Surrogate-model predictions

orthorhombic Ba$_2$ZnAs$_2$(010)/α-ThSiO$_4$(100) by estimated r2SCAN+rVV10 → interfacial work of separation 0.78 J/m2
cubic ScPdSb(110)/hexagonal potassium bismuthide (10-10) by estimated r2SCAN+rVV10 → interfacial work of separation 0.75 J/m2
tetragonal copper dialuminide (110)/trigonal platinum diselenide (0001) by estimated r2SCAN+rVV10 → interfacial work of separation 0.83 J/m2
cubic V$_3$Sb(110)/cubic BaNbO$_3$(100) by estimated r2SCAN+rVV10 → interfacial work of separation 3.81 J/m2
sodium(110)/silica(111) (α-cristobalite type) interface by estimated r2SCAN+rVV10 (remark: this method failed a lab check: a work of adhesion's change between two substrates) → interfacial work of separation 1.14 J/m2
orthorhombic hafnium monosilicide (210)/tetragonal dihafnium silicide (101) by estimated r2SCAN+rVV10 → interfacial work of separation 2.97 J/m2
antiperovskite Ti$_3$AlN(111)/antifluorite magnesium silicide (111) by estimated r2SCAN+rVV10 (remark: this method failed a lab check: work of separation) → interfacial work of separation 1.75 J/m2
cubic Sc$_3$InN(110)/orthorhombic Li$_2$PdO$_2$(001) by estimated r2SCAN+rVV10 (remark: this method failed a lab check: work of separation) → interfacial work of separation 2.72 J/m2